{"formula": "Pm-3m SrTl(100) on Cm B4C(010)", "xc": "ML-r2SCAN+rVV10", "remark": "this method failed a lab check", "work of separation (WoS) [J m⁻²]": 2.68}
{"formula": "CsCuIBr6", "sg": "P1", "xc": "ML-r2SCAN+rVV10", "conduction-band effective mass [m₀]": 8.8}
{"formula": "LaRhIrGe2", "sg": "I-4m2", "case": "(114) surface", "xc": "ML-r²SCAN", "electron work function [eV]": 3.81}
{"formula": "amorphous Si76Mg19Y5 oxynitride with 39% N", "xc": "ML-r²SCAN", "remark": "a learned potential made the glass", "predicted E_gap (incl. tail states) [eV]": 3.46}
{"formula": "Hf2NbB3", "sg": "Pnma", "case": "neutral boron vacancy defect, B-rich", "xc": "ML-r²SCAN", "defect formation energy [eV]": 2.85}
{"formula": "TiSe2/ML PtTe2 contact", "xc": "ML-r2SCAN+rVV10 with HSE06 band edges", "remark": "this method failed a lab check", "Ec − EF at the interface [eV]": 0.98}
{"formula": "S2Sb2TeSe5", "sg": "P-1", "case": "(001) surface", "xc": "ML-r2SCAN+rVV10", "ionization potential (IP) [eV]": 5.57}
{"formula": "MgAs2N", "sg": "R-3m", "xc": "ML-r²SCAN", "Drude plasma frequency [eV]": 4.47}
{"formula": "amorphous silicon zirconium oxynitride (Zr/(Si+Zr) = 0.2, N/(N+O) = 0.79)", "xc": "ML-r²SCAN", "remark": "a learned potential made the glass", "static dielectric constant ε0": 11.1}
{"formula": "BaNiF6", "sg": "R-3m", "case": "(10-10) surface, from the bulk band edges", "xc": "ML-r2SCAN+U", "ionization potential (IP) [eV]": 9.66}
{"formula": "LiCr3Cu2Ag6Au12", "sg": "P4/mmm", "xc": "ML-r²SCAN", "shear modulus of elasticity [GPa]": 30.2}
{"formula": "Ag(111)/Mo-terminated tungsten carbide-type MoC(0001)", "xc": "ML-r2SCAN+rVV10", "remark": "this method failed a lab check", "interfacial cleavage energy [J m⁻²]": 2.97}
{"formula": "amorphous Hf84Ti16 oxide", "xc": "ML-r²SCAN", "remark": "a learned potential made the glass", "static dielectric constant ε0": 20.5}
{"formula": "RbY(CO3)2", "sg": "C2/c", "case": "interstitial Rb", "xc": "ML-DD-RSH-CAM", "remark": "further charges may be stable", "(+1/0) level relative to the valence band maximum [eV]": 7.54}
{"formula": "LaBi2O4At", "sg": "P4/mmm", "xc": "ML-r²SCAN", "remark": "without LO-TO splitting", "top zone-centre optical mode [cm-1]": 494}
{"formula": "MgCdSnO4", "sg": "P4122", "case": "(001) surface", "xc": "ML-r²SCAN", "ionization potential (IP) [eV]": 6.02}
{"formula": "LaBeB3As2Ir2", "sg": "C2", "xc": "ML-HSE06", "predicted Eg [eV]": 0.00}
{"formula": "Cs2CdBr4", "sg": "P21/c", "case": "(112) surface", "xc": "ML-r²SCAN", "ionization potential (IP) [eV]": 6.36}
{"formula": "Zr5CoZn4", "sg": "P4/mmm", "case": "(103) surface", "xc": "ML-r²SCAN", "CH3 adsorption energy (r2SCAN) [eV]": -0.32}
{"formula": "CaMg5N4", "sg": "I-4", "case": "neutral nitrogen vacancy defect, N-rich", "xc": "ML-r²SCAN", "defect formation energy [eV]": 3.55}
{"formula": "film of Ni5Ge3(100) (C2) on Mg2Si(110) (Fm-3m)", "xc": "ML-r2SCAN+rVV10", "remark": "this method failed a lab check", "work of separation (WoS) [J m⁻²]": 2.48}
{"formula": "Cs3FeI2F3", "sg": "P21/c", "case": "(010) surface, from the bulk band edges", "xc": "ML-r2SCAN+rVV10", "ionization potential (IP) [eV]": 3.81}
{"formula": "Cu3Tl", "sg": "Pm-3m", "xc": "ML-r²SCAN", "bulk modulus B0 [GPa]": 112}
{"formula": "BaAs6S11", "sg": "P31m", "case": "sulfur vacancy defect", "xc": "ML-DD-RSH-CAM", "remark": "further charges may be stable", "(0/-1) level relative to the valence band maximum [eV]": 1.81}